## amorphous Si$_{20.9}$Al$_{9.3}$Ti$_{5.8}$O$_{57.6}$N$_{6.4}$
ML-r2SCAN meta-GGA results
remark: a learned potential made the glass
estimated bandgap energy with band tails included: 2.46 eV

## amorphous Ge28As10Te62
ML-r²SCAN+D3 results
remark: a learned potential made the glass
estimated E$_{gap}$ (excl. tail states): 0.94 eV

## amorphous S-Te-As-Ga-Ge (25 at.% Te, 14 at.% As, 12 at.% Ga and 5 at.% Ge, balance S)
ML-r²SCAN+D3 results
remark: a learned potential made the glass
estimated E$_{gap}$ (excl. tail states): 1.32 eV

## amorphous Si$_{35.9}$Al$_{1.5}$O$_{39.4}$N$_{23.1}$
ML-r2SCAN meta-GGA results
remark: a learned potential made the glass
estimated bandgap energy with band tails included: 3.72 eV

## amorphous Te-As-Se (44 at.% As and 11 at.% Se, balance Te)
ML-HSE06 hybrid DFT results
remark: a learned potential made the glass
estimated E$_{gap}$ (excl. tail states): 1.46 eV

## amorphous As-Te-Se (26 at.% Te and 21 at.% Se, balance As)
ML-r²SCAN+D3 results
remark: a learned potential made the glass
estimated E$_{gap}$ (excl. tail states): 1.24 eV

## amorphous As9Si3S88
ML-HSE06 hybrid DFT results
remark: a learned potential made the glass
estimated E$_{gap}$ (excl. tail states): 3.16 eV

## amorphous Si27As8Sb12Te53
ML-HSE06 hybrid DFT results
remark: a learned potential made the glass
estimated E$_{gap}$ (excl. tail states): 1.62 eV